# Output of a DFT surrogate for possibly hypothetical materials (not first-principles results)

We ran ML-r2SCAN+U on MgFe$_3$Cr$_8$O$_{16}$ (P-4m2, no. 115) (at 300 kelvin) and found that its isotopically pure lattice thermal conductivity is 19.7 W/(m K).
When the (010) surface plane of ZrRu$_7$O$_{16}$ (Immm, no. 71) is calculated with ML-RPBE, the adsorption energy of H by RPBE is -0.88 eV.
When Fm-3m MgS(100) on F-43m GaN(110) is calculated with ML-r2SCAN+rVV10 with HSE06 band edges, the valence offset (film less substrate) is -0.04 eV.
When I4/mmm Gd$_2$BiO$_2$(103) grown on I-42d AgInSe$_2$(110) is calculated with ML-r2SCAN+rVV10 (remark: this method failed a lab check), the work of separation is 0.89 J/m².